A fitted model's guesses (not simulated directly)

1. Ag2Sr2Ca2Sn2Te4Se3 (space group Cm): ML-r2SCAN+rVV10 (remark: without LO-TO splitting) highest-frequency Γ mode without LO–TO splitting 195 cm^-1
2. triclinic Ac10Ag5H2Li3O20 (space group P-1): ML-HSE06 hybrid DFT (remark: without LO-TO splitting) highest-frequency Γ mode without LO–TO splitting 2027 cm^-1
3. monoclinic In2O2Ti (space group C2/m): ML-r2SCAN meta-GGA (remark: without LO-TO splitting) highest-frequency Γ mode without LO–TO splitting 625 cm^-1
4. orthorhombic CuP2Pt2Zn (space group Pbcn): ML-r2SCAN meta-GGA (remark: without LO-TO splitting) highest-frequency Γ mode without LO–TO splitting 420 cm^-1
5. monoclinic AlCr2F12RhSc (space group C2): ML-r2SCAN+U (remark: without LO-TO splitting) highest-frequency Γ mode without LO–TO splitting 646 cm^-1
6. trigonal O2SeTm2 (space group P-3m1): ML-r2SCAN meta-GGA (remark: without LO-TO splitting) highest-frequency Γ mode without LO–TO splitting 473 cm^-1
7. hexagonal AlCaTi2 (space group P63/mmc): ML-r2SCAN meta-GGA (remark: without LO-TO splitting) highest-frequency Γ mode without LO–TO splitting 310 cm^-1
8. orthorhombic CuF4 (space group Fdd2): ML-PBEsol+U (remark: without LO-TO splitting) highest-frequency Γ mode without LO–TO splitting 697 cm^-1
9. tetragonal Br5Cs3Zn (space group I4/mcm): ML-r2SCAN+rVV10 (remark: without LO-TO splitting) highest-frequency Γ mode without LO–TO splitting 223 cm^-1
10. triclinic F5KSn (space group P-1): ML-PBE0 (remark: without LO-TO splitting) highest-frequency Γ mode without LO–TO splitting 626 cm^-1
11. Cd2SiTe4 (space group Pnma): ML-r2SCAN meta-GGA (remark: without LO-TO splitting) highest-frequency Γ mode without LO–TO splitting 370 cm^-1
12. monoclinic Nb2O7Si (space group C2/c): ML-r2SCAN meta-GGA (remark: without LO-TO splitting) highest-frequency Γ mode without LO–TO splitting 1049 cm^-1
13. orthorhombic FeGaN2 (space group Imm2): ML-HSEsol (remark: without LO-TO splitting) highest-frequency Γ mode without LO–TO splitting 726 cm^-1
14. hexagonal Mn2Sc (space group P63/mmc): ML-r2SCAN meta-GGA (remark: without LO-TO splitting) highest-frequency Γ mode without LO–TO splitting 304 cm^-1
15. GaCu4BiMoO8 (space group Pna21): ML-r2SCAN meta-GGA (remark: without LO-TO splitting) highest-frequency Γ mode without LO–TO splitting 835 cm^-1
16. Hg2CdSe3 (space group Cc): ML-r2SCAN+rVV10 (remark: without LO-TO splitting) highest-frequency Γ mode without LO–TO splitting 193 cm^-1
17. Ca2PtGa3 (space group Cm): ML-r2SCAN meta-GGA (remark: without LO-TO splitting) highest-frequency Γ mode without LO–TO splitting 220 cm^-1
18. CoB (space group Pnma): ML-r2SCAN meta-GGA (remark: without LO-TO splitting) highest-frequency Γ mode without LO–TO splitting 742 cm^-1
19. Au2HfTe3 (space group C2/m): ML-r2SCAN meta-GGA (remark: without LO-TO splitting) highest-frequency Γ mode without LO–TO splitting 174 cm^-1
20. orthorhombic BiLi2Mg2P (space group Cmmm): ML-r2SCAN+rVV10 (remark: without LO-TO splitting) highest-frequency Γ mode without LO–TO splitting 392 cm^-1
21. hexagonal GaIn7P8 (space group P-6m2): ML-r2SCAN+rVV10 (remark: without LO-TO splitting) highest-frequency Γ mode without LO–TO splitting 357 cm^-1
22. triclinic B2Li2Mg2O12TaTi2 (space group P-1): ML-r2SCAN meta-GGA (remark: without LO-TO splitting) highest-frequency Γ mode without LO–TO splitting 1151 cm^-1
23. monoclinic Al7O23P5 (space group C2): ML-r2SCAN meta-GGA (remark: without LO-TO splitting) highest-frequency Γ mode without LO–TO splitting 1252 cm^-1
24. tetragonal CoNiO4Rh (space group P4122): ML-r2SCAN+U (remark: without LO-TO splitting) highest-frequency Γ mode without LO–TO splitting 634 cm^-1